Surrogate-model predictions

Within ML-estimated HSE06, a Zn_C-Ni_i pair in 3C-SiC is found to have a complex binding energy for Zn_C[0] + Ni_i[+] -> (Zn_C-Ni_i)[+] (isolated defects minus complex) of 1.47 eV.
Si on Ga's site next to interstitial Cu in wurtzite GaN (P63mc) was studied in ML-estimated HSE06, where its complex binding energy for n-type limit, EF = Ec (isolated defects minus complex) equals 0.83 eV.
Within ML-predicted HSE06, a S_O-Sc_Si pair in alpha-quartz SiO2 is found to have a complex binding energy for S_O[0] + Sc_Si[-] -> (S_O-Sc_Si)[-] (isolated defects minus complex) of 0.35 eV.
Lu on Hf's site next to Y on Hf's site in HfO2 (Pca21) was studied in surrogate HSE06, where its complex binding energy for Lu_Hf[0] + Y_Hf[+] -> (Lu_Hf-Y_Hf)[+] (isolated defects minus complex) equals 0.75 eV.
A Zn_Y-O_i pair in cubic Y2O3 (Ia-3, no. 206) was studied in ML-predicted HSE06, where its complex binding energy for neutral pair from neutral constituents (isolated defects minus complex) equals 0.9 eV.
Within ML-predicted HSE06, a Re_W-Zn_W pair in 2H-WSe2 is found to have a complex binding energy for Re_W[+] + Zn_W[-] -> (Re_W-Zn_W)[0] (isolated defects minus complex) of 0.64 eV.
A Be_i-Li_i pair in ZnO was studied in estimated HSE06, where its complex binding energy for Be_i[2+] + Li_i[+] + 2 e⁻ -> (Be_i-Li_i)[+] (isolated defects minus complex) equals -0.48 eV.
A Ge_In-Re_In pair in c-In2O3 was studied in ML-predicted HSE06, where its complex binding energy for Ge_In[+] + Re_In[+] -> (Ge_In-Re_In)[2+] (isolated defects minus complex) equals -0.26 eV.
Within surrogate HSE06, Lu on In's site next to Se on P's site in zinc-blende InP (F-43m) is found to have a complex binding energy for neutral pair from neutral constituents (isolated defects minus complex) of 0.06 eV.
Within ML-estimated HSE06, a Ca_Ga-Mg_Zn pair in InGaZnO4 (P2/m, no. 10) (modeled as an ordered alloy) is found to have a complex binding energy for Ca_Ga[0] + Mg_Zn[0] -> (Ca_Ga-Mg_Zn)[0] (isolated defects minus complex) of 0 eV.
Within ML-predicted HSE06, a Cu_Mo-Be_i pair in 2H-MoS2 is found to have a complex binding energy for n-type limit, EF = Ec (isolated defects minus complex) of 2.31 eV.
Ag on Ga's site next to Si on Ga's site in β-Ga2O3 (C2/m) was studied in ML-estimated HSE06, where its complex binding energy for Ag_Ga[+] + Si_Ga[+] -> (Ag_Ga-Si_Ga)[2+] (isolated defects minus complex) equals 0.03 eV.
Within ML-predicted HSE06, Ga on Mg's site next to interstitial N in MgO (Fm-3m) is found to have a complex binding energy for Ga_Mg[+] + N_i[2+] -> (Ga_Mg-N_i)[3+] (isolated defects minus complex) of -0.65 eV.
In on Zn's site next to S on Te's site in ZnTe (F-43m) was studied in surrogate HSE06, where its complex binding energy for In_Zn[+] + S_Te[0] -> (In_Zn-S_Te)[+] (isolated defects minus complex) equals 0.16 eV.
A Va_O-Mn_i pair in A-type La2O3 was studied in ML-estimated HSE06, where its complex binding energy for Va_O[2+] + Mn_i[5+] -> (Va_O-Mn_i)[7+] (isolated defects minus complex) equals -0.86 eV.
Within ML-HSE06, a K_Al-Zn_Al pair in AlN is found to have a complex binding energy for K_Al[2-] + Zn_Al[-] -> (K_Al-Zn_Al)[3-] (isolated defects minus complex) of -0.92 eV.
Within surrogate HSE06, a La_Sn-La_Sn pair in rutile SnO2 is found to have a complex binding energy for EF = Ev + Eg/2 (isolated defects minus complex) of -0.18 eV.
A F_N-Si_N pair in hexagonal BN was studied in estimated HSE06, where its complex binding energy for F_N[2+] + Si_N[+] -> (F_N-Si_N)[3+] (isolated defects minus complex) equals -0.98 eV.
Within ML-HSE06, a C_O-W_Ce pair in ceria (CeO2) (Fm-3m, no. 225) is found to have a complex binding energy for C_O[2-] + W_Ce[0] -> (C_O-W_Ce)[2-] (isolated defects minus complex) of 1.37 eV.
A C_O-N_i pair in cuprite Cu2O was studied in ML-HSE06, where its complex binding energy for neutral pair from neutral constituents (isolated defects minus complex) equals 2.03 eV.
A Cd_Al-P_Al pair in α-Al2O3 (R-3c, no. 167) was studied in estimated HSE06, where its complex binding energy for Cd_Al[-] + P_Al[2+] -> (Cd_Al-P_Al)[+] (isolated defects minus complex) equals 1.18 eV.
Within ML-predicted HSE06, an As_S-Zr_W pair in 2H-WS2 is found to have a complex binding energy for neutral pair from neutral constituents (isolated defects minus complex) of 0.37 eV.
A Ga_Si-P_Si pair in zircon (ZrSiO4) was studied in ML-predicted HSE06, where its complex binding energy for EF = Ev + Eg/2 (isolated defects minus complex) equals 0.37 eV.
A Ba_Zr-F_i pair in monoclinic ZrO2 (P21/c, no. 14) was studied in ML-estimated HSE06, where its complex binding energy for Ba_Zr[0] + F_i[0] -> (Ba_Zr-F_i)[0] (isolated defects minus complex) equals 1.53 eV.
Chlorine at an interstitial site complexed with vanadium at an interstitial site in Si was studied in ML-HSE06, where its complex binding energy for Cl_i[+] + vanadium_i[+] -> (Cl_i-vanadium_i)[2+] (isolated defects minus complex) equals 0.53 eV.
A Cu_Ti-Mn_i pair in anatase TiO2 (I41/amd, no. 141) was studied in surrogate HSE06, where its complex binding energy for Fermi level at the host's own trapped hole's level (isolated defects minus complex) equals 0.01 eV.
Within ML-estimated HSE06, a F_O-P_Si pair in hafnon (HfSiO4) is found to have a complex binding energy for EF = Ev + Eg/2 (isolated defects minus complex) of -0.4 eV.
Within surrogate HSE06, a Va_Ge-Be_i pair in argutite (GeO2) is found to have a complex binding energy for Va_Ge[3-] + Be_i[2+] -> (Va_Ge-Be_i)[-] (isolated defects minus complex) of 4.97 eV.
A F_O-Lu_Sn pair in alpha-SnO (P4/nmm, no. 129) was studied in ML-predicted HSE06, where its complex binding energy for neutral pair from neutral constituents (isolated defects minus complex) equals 1.01 eV.
A Ca_In-Sn_In pair in CuAu-I ordered In0.5Ga0.5As (modeled as an ordered alloy) was studied in ML-HSE06, where its complex binding energy for neutral pair from neutral constituents (isolated defects minus complex) equals 0.88 eV.
Within surrogate HSE06, C on Al's site next to Re on Al's site in rhombohedral LaAlO3 (R-3c) is found to have a complex binding energy for C_Al[+] + Re_Al[-] -> (C_Al-Re_Al)[0] (isolated defects minus complex) of 0.64 eV.
A B_Be-B_Be pair in wurtzite BeO (P63mc, no. 186) was studied in ML-predicted HSE06, where its complex binding energy for B_Be[+] + B_Be[+] -> (B_Be-B_Be)[2+] (isolated defects minus complex) equals -0.72 eV.